Al2Au4Mg3Rh6Y3 (space group Immm, orthorhombic) | ML-DFT-r2SCAN | electronic DOS at the Fermi energy 0.36 per eV per atom
Ca3Co2Cu6Hf5O24 (space group Cm, monoclinic) | ML-DFT-r2SCAN | electronic DOS at the Fermi energy 0.12 per eV per atom